Please note that all values here are machine-learned estimates of the indicated method's results, not actual calculations or measurements. Some random noise has been added.

In ML-predicted r2SCAN+rVV10, the impurity-modified work of separation associated with Pd (111) deposited over magnesium at 4.1 atoms per nm² on HfO₂ (111) (baddeleyite type) (remark: this method failed a lab check: a work of adhesion's change between two substrates) is 1.3 J/m2.
Result for YGa₂ on Si (111) with selenium on a host lattice site at the interface (remark: an idealized interface), ML-predicted r²SCAN level, segregation energy (dopant energy at the best interface site minus that inside the semiconductor): -2.2 eV.
ML-predicted HSE predicts the interstitial trapping energy for Ge containing an interstitial lithium atom attached to the vacancy-dopant cluster SeV (remark: all defects neutral) to be about 2.22 eV.
This section concerns interstitial W neighboring B-site Nb (W_i–Nb_B) in boron nitride (F-43m, No. 216), whose E_bind for neutral defects (energy cost of separating the pair) in ML-predicted HSE is 1.3 eV.
We consider TiN (001) in contact with sinoite-structured Si₂N₂O (110) across an interface containing carbon at 9.5 atoms per nm² (remark: this method failed its lab check), for which the ML-predicted r2SCAN+rVV10 work of separation is 1.46 J/m2.
For a complex of Li at a substitutional site and Fe at a substitutional site (LiGe–FeGe) in germanium, we find the ML-predicted HSE association energy (neutral pair from neutral constituents, > 0 is attractive) to be about 1.1 eV.
With ML-predicted r²SCAN, the interface segregation energy (referenced to the dopant inside the semiconductor, negative if the best interface site attracts it) for a single cobalt interstitial at the boundary between Si (001) and a film of Na (remark: an idealized interface) is about -1.0 eV.
Our ML-predicted r²SCAN estimate of the relaxed separation work for B-terminated aluminium diboride-structured TiB₂ (0001) coated with Li (110), with 1/3 ML of hydrogen at the boundary (remark: not checked against measurements) is 3.0 J/m2.
The predicted total complex binding energy (summed formation energies of the neutral constituents minus that of the neutral cluster) for a vacant site bordered by one Si and three As in substitutional positions in diamond-cubic Ge (No. 227), using ML-predicted HSE, is 4.49 eV.
The ML-predicted HSE value of the incremental interstitial binding energy for a single carbon interstitial attached to a cluster of two C substituted next to a vacancy in Ge (remark: all defects neutral) is about 5.4 eV.
For Cu (111) bonded to M′-fergusonite-structured YTaO₄ (010) with boron at 0.60 monolayer coverage in between (remark: this method failed a lab check: a work of adhesion's change between two substrates), we find the ML-predicted r2SCAN+rVV10 relaxed work of adhesion to be 0.8 J/m2.
The ML-predicted r²SCAN prediction for the interface segregation energy (referenced to the dopant inside the semiconductor, negative if the best interface site attracts it) of substitutional arsenic on the Si site at the boundary between Si (111) and a film of Ru (remark: an idealized interface) is about -0.2 eV.
Question: For an interface holding hydrogen at an areal density of 12.5 nm^-2 between Sn (100) and rock salt-structured SrO (110) (remark: this method failed a lab check: a work of adhesion's change between two substrates), what is the work of separation after relaxation in ML-predicted r2SCAN+rVV10? Answer: 0.3 J/m2.
Property: interfacial segregation energy (energy at the preferred interface site, taking the semiconductor interior as zero); system: SiO₂ on Si (001) with interstitial boron at the interface (remark: an idealized interface; a learned potential made the glass); ML-predicted r²SCAN value: -1.5 eV.
The entry for a defect pair of a substitutional niobium impurity and a substitutional zirconium impurity in diamond cubic silicon records the ML-predicted HSE pairing energy (neutral defects, positive means attraction) as 2.52 eV.
We consider the Rh (111)/SiO₂ (101) (α-cristobalite type) interface after the addition of fluorine at 1/4 monolayer coverage (remark: not checked against measurements), for which the ML-predicted r²SCAN relaxed work of separation is about 0.4 J/m2.
